The following values are all machine-learning estimates of the named functional's results, rather than calculations or measurements. Some random noise has been added.

With ML-estimated r²SCAN, the dopant segregation energy for interstitial chromium located at the Ge(111)/Au boundary (remark: an idealized interface) is -1.8 eV.
In the case of a vacancy whose nearest neighbours include one Se and two Zn in diamond cubic Si (Fd-3m), the total binding energy (neutral cluster relative to all its separate neutral parts, positive if bound) from ML-estimated HSE06 is 6.50 eV.
Going by ML-estimated HSE06, the binding energy (positive if they attract) (between neutral defects) for Ni on Ge's site next to interstitial Mn in diamond-cubic Ge (Fd-3m) should be 2.02 eV.
Within the ML-estimated r²SCAN approximation, the bulk-to-interface transfer energy (dopant energy at the best interface site minus that in the semiconductor) for an interstitial iron atom at an interface site in the PdGa5 (relaxed from COD 1522867)/Si(100) stack (remark: an idealized interface) takes the value -2.07 eV.
In the ML-estimated HSE06 description of interstitial H next to interstitial Li in cubic Sc2O3 (Ia-3), the binding energy (positive if they attract) (between neutral defects) is about -0.2 eV.
Next is Nb on Si's site next to Sn on Si's site in zinc-blende SiGe (F-43m, an ordered alloy), where ML-estimated HSE06 puts the association energy (positive if bound) for neutral pair from neutral constituents at 0.7 eV.
Within the ML-estimated HSE06 approximation, the binding energy (positive if they attract) (between neutral defects) for the Zr<sub>Cd</sub>–Se<sub>Te</sub> complex in zincblende cadmium(II) telluride (#216) takes the value 0.4 eV.
For the As-Mg pair (As_{Ge}–Mg_{Ge}) in diamond-cubic Ge, ML-estimated HSE06 gives the pair binding energy (neutral pair from neutral constituents, energy released on pairing) as about 2.0 eV.
Within the ML-estimated HSE06 approximation, the neutral-pair binding energy (positive when the pair is more stable than its separate neutral parts) for a pair of adjacent defects in ML WS2 comprising an added palladium atom on top of the layer and an adsorbed chlorine atom takes the value 3.2 eV.
We report the ML-estimated HSE06 binding energy (positive if they attract) (between neutral defects) for a Ga vacancy complexed with an As substitutional on Ga in beta-Ga2O3 (C2/m) as 5.0 eV.
With the ML-estimated r²SCAN functional, the solute segregation energy (energy with the dopant at its preferred interface site less that with it in the semiconductor) for gold at an interstitial site at the Si(100) face beneath a layer of LaGa2 (relaxed from COD 8101139) (remark: an idealized interface) works out to about -2.7 eV.
Next is the Ba-F pair (BaTi–FO) in tetragonal O3SrTi (I4/mcm, no. 140), where ML-estimated HSE06 puts the E_b (energy released on pairing) for neutral pair from neutral constituents at 3.6 eV.
The relaxed separation work (lower of the values for leaving the impurity on the film or on the substrate) for Ag(001) on rock salt-structured TiN(110) with aluminum at a dose of 5.3e14 cm^-2 trapped beneath the film (remark: this method has passed no lab check, and failed one on pairs that react), according to ML-estimated r2SCAN+rVV10, is 2.26 J m-2.
With exchange and correlation described by ML-estimated HSE06, the binding energy of the added interstitial for a single zirconium interstitial held at a vacancy whose nearest neighbours include one Zn in silicon (remark: all defects neutral) is 3.57 eV.
Applied to the complex formed by a Sb substitutional on O and vanadium in an interstitial position in cuprite (dicopper oxide), ML-estimated HSE06 gives the pairing energy (neutral pair from neutral constituents, > 0 is attractive) as about 1.0 eV.
Question: For gold at an interstitial site at the junction of AuZn (relaxed from COD 1510322) and Si(110) (remark: an idealized interface), what is the interfacial segregation energy (energy at the preferred interface site, taking the semiconductor interior as zero) in ML-estimated r²SCAN? Answer: -2.6 eV.
Note that the ML-estimated HSE06 trap binding energy (last interstitial only, all species neutral, positive if trapped) for the defect in Si-I made by adding the ruthenium interstitial to a dopant-vacancy complex of composition Be3V is 2.6 eV.
ML-estimated HSE06 puts the E_bind (energy released on pairing) for neutral pair from neutral constituents for a S–Cr defect pair (S_O–Cr_i) in C-type O3Sc2 at 0.24 eV.
